Every entry in this file is a machine-learned estimate of what the listed functional would return, not a calculated or measured result. Some random noise has been added.

With the estimated r2SCAN functional, the relaxed separation energy per unit area for a layer of NiAl(110) on a substrate of ζ-Fe2N-type Mo2C(111) with Zr at an areal density of 6.1 nm^-2 sandwiched between them (remark: not checked against measurements) works out to about 2.64 J/m2.
Based on estimated HSE06, the interstitial trapping energy (energy before capture minus energy after, neutral charge states throughout) for the vacancy-centred SV cluster in Ge (Fd-3m) with Ti at an interstitial site attached is estimated at about 3.1 eV.
The sequential binding energy (energy with which the preformed neutral cluster holds one further neutral interstitial) obtained with estimated HSE06 for an interstitial N atom bound to a vacancy whose nearest neighbours include three Te in Si is 1.88 eV.
For N at an interstitial site in the interfacial region of NbGe2/Si(110) (remark: an idealized interface), estimated r2SCAN gives the segregation energy (negative when the best interface site is more stable than a site inside the semiconductor) as about -1.1 eV.
Method: estimated r2SCAN+rVV10; property: relaxed work of separation (cost per unit area of detaching the film, with the impurity on the more favourable face); structure: the CuAu(101)-on-ZnF2(110) (rutile structure) interface carrying Cl impurities at 3.2e14 cm⁻² (remark: this method failed a lab check: a work of adhesion's change between two substrates); value: about 0.5 J/m2.
In estimated r2SCAN, the interfacial work of separation associated with the Re(0001)/MoSi2(001) (molybdenum disilicide structure) interface after the addition of Zr at 2.8 atoms per nm² (remark: not checked against measurements) is about 3.5 J/m².
